{"formula": "In2RhSrGe", "sg": "I4mm, #107", "xc": "ML-r2SCAN", "density [g/cm³]": 7.1}
{"formula": "C20H26FZrO2", "sg": "P1, #1", "xc": "ML-r2SCAN+rVV10 shifted to the HSE06 gap", "Abbe number": 18}